Surrogate-model predictions for known or invented materials

At the ML-DFT (r2SCAN) level, amorphous SiO2/HfO2 with a mixed-oxide dipole layer (50% Dy, 50% Zr) (remark: a learned potential made the glass; this method failed a lab check; the HfO2 is largely crystalline) shows a ΔV_T of -0.233 V.
At the ML-DFT (r2SCAN) level, the (100) surface of LaY7Ag8Se2S14 (P-1) shows an ionization potential of 5.49 eV.
According to ML-r2SCAN+rVV10, amorphous Lu46Si38Mg16 oxide (remark: a learned potential made the glass) has a Young's modulus (Y) of 103 GPa.
At the ML model of the study of adsorption in HSE06 (starting from r2SCAN's structures) level, the (010) surface of Ca4SnAs4 (Cc) shows a S adsorption energy (HSE06) of -1.22 eV.